Estimates, from a fitted model

Columns: ML-estimated total thermal conductivity [W/mK]; ML-estimated formation enthalpy [eV/atom]; ML-estimated Young's modulus [GPa]; ML-estimated volume per atom [Å³]; ML-estimated polycrystalline shear modulus [GPa]
Fe₃NdO₁₀Sr₄ is 2.9 -2.7 140 13.85 54
Rb0.03Cs0.97Li5Se3 is 1.8 -1.4 43 22.3 18.1
SrFPbSbS3 [P4/nmm] is 0.75 -1.4 53 23.6 21.4
AlSiSe₃ is 2.5 -0.78 51 23.2 20.0
Eu2GeO5 is 4.0 -3.0 130 14.18 47.7
Li₃Nd₂Bi₃Te₉ is 0.61 -0.9 45 30.4 18.2
CsLi3Se2 is 1.7 -1.4 39 24.0 16.3
La₈Te is 7.2 -0.40 47 36.2 18.8
Li8SiS6 [Pna21] is 2.7 -1.4 58 16.71 23.2
MnNiSc is 15 -0.38 130 15.40 49.2
SnCl₄ is 1.3 -1.1 12 31.7 4.60
GeIr3O8 is 39 -1.1 260 10.46 98
HfMgAg₆Te₃S₃ is 0.27 -0.57 42 23.3 15.8
ZrAuP₂ is 12 -0.75 140 17.35 55
BaSnP₂ is 2.7 -0.70 59 28.7 23.4
Na₆ZnS₄ [No. 186] is 2.3 -1.3 45 21.9 17.7